These calculated values have been blurred a little, so none is exact.

At the approximate r2SCAN level, the highest solute-jump saddle-point energy Esp for vacancy-assisted diffusion of substitutional arsenic on nitrogen sites in hexagonal BN (q = +1) is 3.8 eV.
Next is a monoclinic YNbO4 (010)/orthorhombic Zn2PN3 (100) heterostructure, where approximate r2SCAN+rVV10 with HSE06 band edges puts the Ec(film) - Ec(substrate) at -0.5 eV.
Checked the approximate HSE06 + SOC Ec(second layer) - Ec(first layer) for Mg0.5625Zn0.4375Se/CdSe0.1875S0.8125 grown on InP(110) and got about -0.84 eV.
Evaluating the pairing energy for B(Al)[+1] + C(N)[+1] → (B(Al)–C(N))[+2] (positive if bound) for the boron-carbon pair (B(Al)–C(N)) in w-AlN with approximate HSE06 gives about 2.0 eV.
Within approximate HSE06, the partition energy in Si0.75Ge0.25 relative to Si for Sb in place of Ge or Si at the interface of Si0.75Ge0.25 on Si(001) (1.69×10¹⁴ per cm²) (remark: the alloy is an ordered stand-in) comes to about -0.09 eV.
For a cubic TiIr3 (100)/orthorhombic CuSbS2 (001) junction (remark: this method failed a lab check: work of separation), approximate r2SCAN+rVV10 gives the work per unit area to separate the interface into two free surfaces as 2.74 J/m^2.
In the case of vacancy-assisted diffusion of substitutional indium on nickel sites in fcc Ni, the highest solute-jump saddle-point energy Esp from approximate r2SCAN is 0.5 eV.
System: the silicon-silicon pair (Si(As)–Si(As)) in cubic BAs (F-43m); functional: approximate HSE06; pairing energy for Si(As)[-1] + Si(As)[-1] → (Si(As)–Si(As))[-2] (positive if bound): about -0.41 eV.
We report the approximate HSE06 pairing energy for neutral pair from neutral constituents (positive if bound) for the gallium-titanium pair (Ga(Zr)–Ti(Zr)) in monoclinic ZrO2 (P2_1/c) as about 0.11 eV.
The value we adopt for the approximate HSE06 pairing energy for neutral pair from neutral constituents (positive if bound) of the fluorine-nitrogen pair (F(O)–N(O)) in hexagonal La2O3 (remark: a level of F_O(0) may be missing) is about 3.03 eV.
Entry for vacancy-assisted diffusion of substitutional palladium on titanium sites in hcp Ti: approximate r2SCAN highest solute-jump saddle-point energy Esp = 0.6 eV.
Checked the approximate r2SCAN (-2/-3) level relative to the valence band maximum for the magnesium-vacancy pair (Mg(Si)–V(N)) in beta-Si3N4 (P6_3/m) and got 4.38 eV.
Q: What is the approximate r2SCAN lowest energy found at a separation of 4.77 Å relative to the nearest-neighbor pair (charge state -1) for the nitrogen-selenium pair (N(S)–Se(S)) in 2H-MoS2 (P6_3/mmc) (remark: N_S–Se_S(-1) has its parts in two layers)? A: about 0.0 eV.
This section concerns Cl_i at the AlN/GaN(0001) heterointerface (2.85×10¹⁴ cm⁻²), whose interface segregation energy with respect to a bulk-like site in GaN in approximate HSE06 is about -0.2 eV.
